Learned estimates of DFT results for materials that may not exist (not simulated directly)

- Pu12Ni6SbAs2Au3 (No. 160): ML-r²SCAN elastic stiffness C33 119 GPa
- Nb6Cu2NiAgPd2S12 (No. 1): ML-r²SCAN elastic stiffness C33 185 GPa
- Li2AuGeTe4 (No. 121): ML-r²SCAN elastic stiffness C33 42 GPa
- Ti6Bi3In2 (No. 139): ML-r2SCAN+rVV10 elastic stiffness C33 122 GPa
- Zr3RhAu2Zn3 (No. 189): ML-r²SCAN elastic stiffness C33 166 GPa
- NaAg5F6 (C2/m): ML-r²SCAN elastic stiffness C33 92 GPa
- Sr2UNpS6 (P21/c): ML-r2SCAN+rVV10 elastic stiffness C33 104 GPa
- KRb2AsO4 (No. 136): ML-r²SCAN elastic stiffness C33 64 GPa
- Sr2Au6Ga3 (R-3c): ML-r²SCAN elastic stiffness C33 129 GPa
- CoNb3(PO4)6 (P4/m): ML-r²SCAN elastic stiffness C33 103 GPa
- TaNbPtO6 (P-31c): ML-r2SCAN+U elastic stiffness C33 174 GPa
- Na4GeO4 (Immm): ML-r²SCAN elastic stiffness C33 100 GPa
- Eu2PtSn3 (Cm): ML-r²SCAN elastic stiffness C33 91 GPa
- ZnRaHf2O6 (Cmmm): ML-r2SCAN+U elastic stiffness C33 311 GPa
- Ag4Au3 (No. 71): ML-r²SCAN elastic stiffness C33 162 GPa
- ZrVRh4Zn2 (P4/mmm): ML-r²SCAN elastic stiffness C33 248 GPa
- Sc6V2In2B16C (P-1): ML-r²SCAN elastic stiffness C33 328 GPa
- HfGeZn (No. 194): ML-r²SCAN elastic stiffness C33 183 GPa
- Tb4As3Se (No. 139): ML-r2SCAN+rVV10 elastic stiffness C33 198 GPa
- Er2Mn3B6 (No. 71): ML-r²SCAN elastic stiffness C33 334 GPa
- ScRh6Ru5 (No. 65): ML-r²SCAN elastic stiffness C33 425 GPa
- HgNbVO6 (No. 163): ML-r²SCAN elastic stiffness C33 133 GPa
- Zr3CoPdPtAl3 (P-6): ML-r²SCAN elastic stiffness C33 183 GPa
- Li3AgGe2Te4Se2 (No. 22): ML-r2SCAN+rVV10 and r2SCAN elastic stiffness C33 42 GPa
- W3Al4 (No. 166): ML-r²SCAN elastic stiffness C33 377 GPa
- SmIr3B (No. 99): ML-r²SCAN elastic stiffness C33 391 GPa
- Ti2Cu2In (No. 127): ML-r²SCAN elastic stiffness C33 179 GPa
- SeV2As (No. 63): ML-r²SCAN elastic stiffness C33 176 GPa
- Li3Zr3NiSn2 (No. 189): ML-r²SCAN elastic stiffness C33 121 GPa
- Sr2Ca6Sb3P9 (No. 5): ML-r2SCAN+rVV10 elastic stiffness C33 89 GPa
- PdZnCo3 (No. 11): ML-r²SCAN elastic stiffness C33 288 GPa
- La3Ni2Ru2Sb4 (No. 164): ML-r²SCAN elastic stiffness C33 131 GPa